Predictions of a model fitted to DFT for possibly hypothetical materials

Crystal	Method	Interface energy [J/m²]
Au2Pb/AlN (0001) interface	ML-r2SCAN meta-GGA	1.6
Pd2Ge/Si (100) interface, with segregated Hf	ML-r2SCAN meta-GGA	0.4
ScNi2Ga on ZnO(0001)	ML-r2SCAN meta-GGA	-3.1
Sc3Si5/BeTe (001) interface	ML-r2SCAN meta-GGA	0.2
VIr on Ge(111)	ML-r2SCAN meta-GGA	0.9
NiGa/AlN (0001) interface	ML-r2SCAN meta-GGA	1.9
ErPt3 on 3C-SiC(001)	ML-r2SCAN meta-GGA	1.0
ScNi2Ga/β-Ga2O3 (-201) interface	ML-r2SCAN meta-GGA	-1.7
PtGe2/SiGe (110) interface	ML-r2SCAN meta-GGA	0.7
ZrMo2/3C-SiC (100) interface	ML-r2SCAN meta-GGA	1.6
HfGa2/GaN (000-1) interface	ML-r2SCAN meta-GGA	0.6
ScPt/InP (110) interface	ML-r2SCAN meta-GGA	0.1